Estimated by a model fitted to DFT

{"formula": "Pt3Ge(211) [I4/mcm] covered by thulium(10-10) [P63/mmc]", "xc": "ML-predicted r2SCAN+rVV10", "work of interfacial separation [J/m^2]": 4.65}
{"formula": "strontium selenide (100) [Fm-3m] covered by thulium(0001) [P63/mmc]", "xc": "ML-predicted r2SCAN+rVV10", "remark": "this method failed a lab check: work of separation", "work of interfacial separation [J/m^2]": 1.01}
{"formula": "Fd-3m Ge(111) on Pm-3m Mg3NF3(100)", "xc": "ML-predicted r2SCAN+rVV10", "work of interfacial separation [J/m^2]": 0.77}
{"formula": "SrAg5(0001) [P6/mmm] covered by copper germanium telluride (121) [Imm2]", "xc": "ML-predicted r2SCAN+rVV10", "work of interfacial separation [J/m^2]": 1.41}